Surrogate-model predictions for materials that may not exist

According to ML-r2SCAN+rVV10, amorphous Mg51La25Al12Y12 oxide (remark: a learned potential made the glass) has a formation energy of -3.3 eV/atom.
At the ML-r2SCAN+rVV10 level, amorphous Si₀.₅₃Al₀.₄₇O₀.₃₂₁N₀.₉₆₃ (remark: a learned potential made the glass) shows a formation energy of -1.6 eV/atom.
According to ML-r2SCAN+rVV10, amorphous Ga₆₇N₃₀H₃ (2.383 g/cc) (remark: a learned potential made the glass) has a formation energy of -0.2 eV/atom.
According to ML-r2SCAN+rVV10, amorphous 51.8SnO₂-33.2ZnO-11.4SiO₂-3.6Ga₂O₃ (mol%) (remark: a learned potential made the glass) has a formation energy of -1.9 eV/atom.
According to ML-r2SCAN+rVV10, amorphous Hf₀.₅B₀.₅O₀.₇₅₁N₀.₆₆₆ (remark: a learned potential made the glass) has a formation energy of -2.3 eV/atom.
According to ML-r2SCAN meta-GGA, amorphous Fe₅₁Si₄₁Bi₈ (remark: a learned potential made the glass) has a formation energy of 0.1 eV/atom.
According to ML-r2SCAN+rVV10, amorphous Zr70Nb30 oxide (remark: a learned potential made the glass) has a formation energy of -3.4 eV/atom.
At the ML-r2SCAN+rVV10 level, amorphous 45.5SnO₂-26.5SiO₂-22.2ZnO-5.8Ga₂O₃ (mol%) (remark: a learned potential made the glass) shows a formation energy of -2.0 eV/atom.
According to ML-r2SCAN meta-GGA, amorphous Fe₆₈Hf₁₆Li₁₆ (remark: a learned potential made the glass) has a formation energy of 0.1 eV/atom.
According to ML-r2SCAN+rVV10, amorphous 41.9ZnO-29SiO₂-21.5SnO₂-7.5In₂O₃ (mol%) (remark: a learned potential made the glass) has a formation energy of -2.1 eV/atom.
At the ML-r2SCAN+rVV10 level, amorphous Sn58In19Zn13Si10 oxide (remark: a learned potential made the glass) shows a formation energy of -1.9 eV/atom.
At the ML-r2SCAN meta-GGA level, amorphous Co₄₂B₁₇Ta₁₉Fe₂₂ (remark: a learned potential made the glass) shows a formation energy of 0.0 eV/atom.
According to ML-r2SCAN+rVV10, amorphous 80.6SiO₂-7.5Y₂O₃-11.8ZrO₂ (mol%) (remark: a learned potential made the glass) has a formation energy of -3.1 eV/atom.
According to ML-r2SCAN+rVV10, amorphous Si91Co9 oxide (remark: a learned potential made the glass) has a formation energy of -2.9 eV/atom.
At the ML-r2SCAN+rVV10 level, amorphous 44.9La₂O₃-40.6HfO₂-14.5MgO (mol%) (remark: a learned potential made the glass) shows a formation energy of -3.7 eV/atom.
According to ML-r2SCAN+rVV10, amorphous Al70Ti30 oxide (remark: a learned potential made the glass) has a formation energy of -3.2 eV/atom.
According to ML-r2SCAN+rVV10, amorphous 67TeO₂-17SiO₂-16ZrO₂ (mol%) (remark: a learned potential made the glass) has a formation energy of -1.8 eV/atom.
At the ML-r2SCAN+rVV10 level, amorphous Sb62Ge26Si12 oxide (remark: a learned potential made the glass) shows a formation energy of -1.6 eV/atom.
At the ML-r2SCAN+rVV10 level, amorphous 90.1TiO₂-9.9Y₂O₃ (mol%) (remark: a learned potential made the glass) shows a formation energy of -3.4 eV/atom.
At the ML-r2SCAN+rVV10 level, amorphous Ge₂₄As₁₅Sb₇Nb₅₄ (remark: a learned potential made the glass) shows a formation energy of -0.3 eV/atom.
At the ML-r2SCAN+rVV10 level, amorphous Se₃₅Ge₃₇Te₂₈ (remark: a learned potential made the glass) shows a formation energy of -0.1 eV/atom.
At the ML-r2SCAN+rVV10 level, amorphous Ge26Sn7Te67 (remark: a learned potential made the glass) shows a formation energy of 0.0 eV/atom.
At the ML-r2SCAN+rVV10 level, amorphous Al81Hf8La6Si5 oxynitride with 16% N (remark: a learned potential made the glass) shows a formation energy of -3.0 eV/atom.
At the ML-r2SCAN meta-GGA level, amorphous Co₆₇Bi₁₈B₁₅ (remark: a learned potential made the glass) shows a formation energy of 0.2 eV/atom.